SnHgSiO₅ (space group C2/c); ML-DFT-r2SCAN; mean electron mass: 0.34 electron masses
cobalt pyrovanadate (space group C2/c); ML-DFT-r2SCAN; hole mass: 7.2 m_e